Surrogate-model predictions

## orthorhombic CaZrO$_3$(001)/tetragonal CuGaS$_2$(101)
ML-r2SCAN+rVV10 results
work of separation: 1.14 J/m²

## hexagonal Ti(10-10)/rhombohedral NaInS$_2$(10-14)
ML-r2SCAN+rVV10 results
remark: this method failed a lab check: work of separation
work of separation: 2.66 J/m²

## α-Al(100)/orthorhombic ScGe$_2$(021)
ML-r2SCAN+rVV10 results
work of separation: 1.89 J/m²

## P63/mmc Dy(10-10) on F-43m SiC(110)
ML-r2SCAN+rVV10 results
remark: this method failed a lab check: work of separation
work of separation: 3.41 J/m²

## fcc Rh(110)/orthorhombic V$_2$C(010)
ML-r2SCAN+rVV10 results
work of separation: 5.5 J/m²

## CsCl-type PrHg(110)/tetragonal NbP(103)
ML-r2SCAN+rVV10 results
work of separation: 2.14 J/m²

## α-W(110)/orthorhombic KAs(001)
ML-r2SCAN+rVV10 results
remark: this method failed a lab check: work of separation
work of separation: 0.66 J/m²

## Fm-3m HfO2(110) on Fd-3m C(110)
ML-r2SCAN+rVV10 results
work of separation: 1.59 J/m²

## defect chalcopyrite ZnIn$_2$Te$_4$(100)/tetragonal PrOI(001)
ML-r2SCAN+rVV10 results
work of separation: 0.15 J/m²

## cubic SrMg(100)/tetragonal BaTiO$_3$(100)
ML-r2SCAN+rVV10 results
remark: this method failed a lab check: work of separation
work of separation: 2.77 J/m²

## monoclinic Ga$_2$O$_3$(100)/zinc-blende BeTe(110)
ML-r2SCAN+rVV10 results
work of separation: 0.29 J/m²

## cubic ScPt$_3$(100)/hexagonal TlInS$_2$(0001)
ML-r2SCAN+rVV10 results
remark: this method failed a lab check: work of separation
work of separation: 1.15 J/m²

## hexagonal Pd$_2$Ge(11-21)/SnSe(111) [Cmcm]
ML-r2SCAN+rVV10 results
remark: this method failed a lab check: work of separation
work of separation: 1.14 J/m²

## P4/mmm FePt(001) on Cmcm LaRh(010)
ML-r2SCAN+rVV10 results
work of separation: 2.72 J/m²

## orthorhombic CrB(021)/trigonal GeO$_2$(10-10)
ML-r2SCAN+rVV10 results
remark: this method failed a lab check: work of separation
work of separation: 3.92 J/m²

## Nb(110)/MgO(110)
ML-r2SCAN+rVV10 results
remark: this method failed a lab check: a work of adhesion's change between two substrates
work of separation: 2.1 J/m²

## cubic Fe(110)/tetragonal ZrSiSe(001)
ML-r2SCAN+rVV10 results
work of separation: 1.55 J/m²

## tetragonal Mo$_5$Ge$_3$(101)/bct Pa(101)
ML-r2SCAN+rVV10 results
work of separation: 4.1 J/m²

## Pmn21 Cu3PSe4(010) on Fm-3m NaI(110)
ML-r2SCAN+rVV10 results
work of separation: 0.36 J/m²

## face-centered cubic Ag(111)/cubic ScAl$_3$(111)
ML-r2SCAN+rVV10 results
work of separation: 2.35 J/m²

## rutile IrO$_2$(100)/cubic PbSe(110)
ML-r2SCAN+rVV10 results
remark: this method failed a lab check: work of separation
work of separation: 1.85 J/m²

## orthorhombic Cr$_3$C$_2$(001)/tetragonal HfSiS(001)
ML-r2SCAN+rVV10 results
work of separation: 2.17 J/m²

## cubic ScPd$_3$(111)/cubic CaS(100)
ML-r2SCAN+rVV10 results
remark: this method failed a lab check: work of separation
work of separation: 1.16 J/m²

## P42/mnm Ti2N(110) on I41/amd ScVO4(100)
ML-r2SCAN+rVV10 results
remark: this method failed a lab check: work of separation
work of separation: 3.2 J/m²